Q: What does ML-r2SCAN+rVV10 give for I-42d CaGeN2(110) on P63/mmc Zr(0001)?
A: The shortest nearest-neighbor distance across the interface is 2.1 Å.

Q: What does ML-r2SCAN+rVV10 give for cubic ZnS(110) on a trigonal HfSe2(0001) substrate?
A: The shortest nearest-neighbor distance across the interface is 3.4 Å.

Q: What does ML-r2SCAN+rVV10 give for rhombohedral AlF3(01-12) on an orthorhombic perovskite YScO3(110) substrate?
A: The shortest nearest-neighbor distance across the interface is 1.8 Å.

Task: estimate the ML-r2SCAN+rVV10 result for orthorhombic ScGe(001) on a cubic BaS(100) substrate.
Answer: shortest nearest-neighbor distance across the interface 2.6 Å

Task: estimate the ML-r2SCAN+rVV10 result for 3C-Ag(110) on a tetragonal Zr3GeO8(001) substrate.
Answer: shortest nearest-neighbor distance across the interface 2.3 Å

Q: What does ML-r2SCAN+rVV10 give for rhombohedral Bi3Se4(0001) on an orthorhombic Nb2C(011) substrate?
A: The shortest nearest-neighbor distance across the interface is 2.5 Å.

Task: estimate the ML-r2SCAN+rVV10 result for cubic RbH(100) on a cubic SrTiO3(100) substrate.
Answer: shortest nearest-neighbor distance across the interface 1.9 Å

Task: estimate the ML-r2SCAN+rVV10 result for tetragonal MgF2(110) on a half-Heusler LiAlGe(110) substrate.
Answer: shortest nearest-neighbor distance across the interface 1.9 Å

Q: What does ML-r2SCAN+rVV10 give for fcc Cu(100) on a eulytine-type Bi4Ge3O12(110) substrate?
A: The shortest nearest-neighbor distance across the interface is 1.9 Å.

Task: estimate the ML-r2SCAN+rVV10 result for hexagonal Zr(10-10) on an orthorhombic AgCu2PS4(110) substrate.
Answer: shortest nearest-neighbor distance across the interface 2.4 Å

Q: What does ML-r2SCAN+rVV10 give for tetragonal TiAl(110) on a rhombohedral Ni3C(01-12) substrate?
A: The shortest nearest-neighbor distance across the interface is 2.2 Å.

Task: estimate the ML-r2SCAN+rVV10 result for orthorhombic NiGe(001) on a fcc Cu(100) substrate, fit 3.
Answer: shortest nearest-neighbor distance across the interface 2.3 Å

Q: What does ML-r2SCAN+rVV10 give for cubic LaH2(110) on a tetragonal Mo3B2(100) substrate?
A: The shortest nearest-neighbor distance across the interface is 1.8 Å.

Task: estimate the ML-r2SCAN+rVV10 result for P4/mmm CuAu(101) on I4/mcm Hf2Si(101).
Answer: shortest nearest-neighbor distance across the interface 2.3 Å

Task: estimate the ML-r2SCAN+rVV10 result for hexagonal BaAg5(0001) on a cubic ZnFe2O4(111) substrate.
Answer: shortest nearest-neighbor distance across the interface 2.4 Å

Q: What does ML-r2SCAN+rVV10 give for orthorhombic MoO3(100) on a cubic BaZrO3(100) substrate?
A: The shortest nearest-neighbor distance across the interface is 2.4 Å.

Task: estimate the ML-r2SCAN+rVV10 result for rhombohedral YOF(0001) on a cubic ZnSe(110) substrate.
Answer: shortest nearest-neighbor distance across the interface 2.1 Å

Q: What does ML-r2SCAN+rVV10 give for Pm-3m NiAl(110) on P42/mnm SnO2(100), fit 3?
A: The shortest nearest-neighbor distance across the interface is 1.7 Å.

Task: estimate the ML-r2SCAN+rVV10 result for tetragonal TeO2(101) on a hexagonal SrAg5(0001) substrate.
Answer: shortest nearest-neighbor distance across the interface 2.3 Å

Q: What does ML-r2SCAN+rVV10 give for hexagonal Ru(0001) on a cubic Tl2PtCl6(100) substrate?
A: The shortest nearest-neighbor distance across the interface is 2.5 Å.

Q: What does ML-r2SCAN+rVV10 give for orthorhombic Sr2Ge(001) on a cubic CoSi2(111) substrate?
A: The shortest nearest-neighbor distance across the interface is 2.4 Å.

Q: What does ML-r2SCAN+rVV10 give for cubic Si(111) on a hexagonal SrP(10-10) substrate?
A: The shortest nearest-neighbor distance across the interface is 2.3 Å.

Q: What does ML-r2SCAN+rVV10 give for trigonal CaO2H2(0001) on a hexagonal CdSe(0001)A substrate, fit 2?
A: The shortest nearest-neighbor distance across the interface is 2.2 Å.

Q: What does ML-r2SCAN+rVV10 give for delafossite PtCoO2(01-12) on an orthorhombic SrBi2Ta2O9(100) substrate?
A: The shortest nearest-neighbor distance across the interface is 1.9 Å.